Estimates for ideal, clean interfaces

P42/mnm GeO2(110) on I-42d CuInS2(101) by ML-estimated r2SCAN+rVV10 => W_sep 1.1 J/m2
I4/mmm TiGa3(001) on P21212 Pd7Se4(100) by ML-estimated r2SCAN+rVV10 => W_sep 2.7 J/m2
Pm-3m YAg(100) on P63/mmc PtSb(10-10) by ML-estimated r2SCAN+rVV10 => W_sep 3 J/m2
Rh(111) [Fm-3m] on BaMoO₃(110) [Pm-3m] by ML-estimated r2SCAN+rVV10 => W_sep 1.8 J/m2
Co(110) [Fm-3m] on BaPdS₂(110) [Cmcm] by ML-estimated r2SCAN+rVV10 (remark: this method failed a lab check: work of separation) => W_sep 1.6 J/m2
P-3m1 Ni2In3(01-11) on Fm-3m TiN(100) by ML-estimated r2SCAN+rVV10 => W_sep 1.7 J/m2
ZrAl₃(001) [I4/mmm] on KrF₂(101) [I4/mmm] by ML-estimated r2SCAN+rVV10 (remark: this method failed a lab check: work of separation) => W_sep 5.9 J/m2
YCu₅(0001) [P6/mmm] on Rh₂P(111) [Fm-3m] by ML-estimated r2SCAN+rVV10 => W_sep 3 J/m2
Co₂MnSi(111) [Fm-3m] on Co₂FeAl(111) [Fm-3m] by ML-estimated r2SCAN+rVV10 => W_sep 6.2 J/m2
LaNi₂(110) [Fd-3m] on HfO₂(110) [Pca2₁] by ML-estimated r2SCAN+rVV10 (remark: this method failed a lab check: work of separation) => W_sep 2.2 J/m2
Re(0001)/β-YF3-type YF₃(111) by ML-estimated r2SCAN+rVV10 (remark: this method failed a lab check: a work of adhesion's change between two substrates) => W_sep 0.7 J/m2
Ni₃Si(110) [Pm-3m] on Nb₅Se₄(110) [I4/m] by ML-estimated r2SCAN+rVV10 => W_sep 2.6 J/m2